Values estimated by a neural network for possibly hypothetical materials (not first-principles results):

Calculations on a TaSe₂ contact to ML ZrSe₂ with ML-r2SCAN+rVV10 yield a work of separation without relaxation of 0.26 J/m^2. Calculations on a Ta (111) contact to ML ZrS₂ with ML-r2SCAN+rVV10 yield a work of separation without relaxation of 2.98 J/m^2. With ML-r2SCAN+rVV10, we obtain for a Ti₃C₂Cl₂ contact to ML SnSe₂ a work of separation without relaxation of 0.23 J/m^2. Calculations on a Mo (100) contact to ML MoSSe (S side down) with ML-r2SCAN+rVV10 yield a work of separation without relaxation of 2.81 J/m^2. With ML-r2SCAN+rVV10, we obtain for monolayer BiOCl on IrO2(110) a work of separation without relaxation of 0.82 J/m^2. Calculations on a NiTe₂ contact to ML BiOI with ML-r2SCAN+rVV10 yield a work of separation without relaxation of 0.24 J/m^2. Calculations on an Ag (100) contact to ML Bi₂Se₃ with ML-r2SCAN+rVV10 yield a work of separation without relaxation of 0.83 J/m^2. With ML-r2SCAN+rVV10, we obtain for a Bi (0001) contact to ML BiOBr a work of separation without relaxation of 0.27 J/m^2. Calculations on a Pt (111) contact to ML antimonene with ML-r2SCAN+rVV10 yield a work of separation without relaxation of 2.00 J/m^2. With ML-r2SCAN+rVV10, we obtain for monolayer SnSe2 on Pd(110) a work of separation without relaxation of 2.33 J/m^2. Calculations on a NbC (100) contact to ML Bi₂Te₃ with ML-r2SCAN+rVV10 yield a work of separation without relaxation of 0.61 J/m^2. Calculations on monolayer α-In2Se3 (tetrahedral In down) on Os(10-10) with ML-r2SCAN+rVV10 yield a work of separation without relaxation of 4.05 J/m^2. Calculations on a Pb (111) contact to ML SnSe₂ with ML-r2SCAN+rVV10 yield a work of separation without relaxation of 0.63 J/m^2. With ML-r2SCAN+rVV10, we obtain for a Ta₂Se contact to ML TiS₃ a work of separation without relaxation of 0.44 J/m^2. Calculations on monolayer MoTe2 on Nb2CS2 with ML-r2SCAN+rVV10 yield a work of separation without relaxation of 0.36 J/m^2. With ML-r2SCAN+rVV10, we obtain for a HfSiS contact to ML MoSi₂N₄ a work of separation without relaxation of 0.32 J/m^2.